ML-DFT-HSE06 predicts that O on the As site (OAs) in tetragonal MgBeSn2As4 (space group I-4, no. 82) (remark: further charges may be stable) has a charge-state transition level (1+/0) under the CBM of 1.08 eV.
ML-r2SCAN with HSE06 band edges gives Ni on Mg's site in MgHgZn2S4 (space group I-42m) (remark: further charges may be stable) a charge-state transition level (1+/0) under the CBM of 2.23 eV.
ML-DFT-HSE06 predicts that P on the Si site (PSi) in barium tetragermanate-type BaSi4O9 (space group P321, no. 150) (remark: further charges may be stable) has a charge-state transition level (1+/0) under the CBM of 1.12 eV.
ML-r2SCAN with HSE06 band edges gives interstitial In in Ca2In2O5 (space group Ima2) (remark: further charges may be stable) a charge-state transition level (1+/0) under the CBM of 0.00 eV.
ML-DD-RSH-CAM predicts that Mo on the As site (MoAs) in tilasite (CaMg(AsO4)F) (remark: further charges may be stable) has a charge-state transition level (1+/0) under the CBM of 2.52 eV.
ML-r2SCAN with HSE06 band edges predicts that antisite Pt on the Sr sublattice (PtSr) in triclinic Sr4PtTi2O10 (space group P-1, no. 2) (remark: further charges may be stable) has a charge-state transition level (1+/0) under the CBM of 1.97 eV.
ML-DFT-HSE06 predicts that Se on the P site (SeP) in monoclinic GeSi2P3 (space group C2/m, no. 12) (remark: further charges may be stable) has a charge-state transition level (1+/0) under the CBM of 0.06 eV.
ML-DFT-HSE06 gives an O interstitial (O_{i}) in hexagonal Li3Ta7O19 (space group P63/m, no. 176) (remark: further charges may be stable) a charge-state transition level (1+/0) under the CBM of 3.05 eV.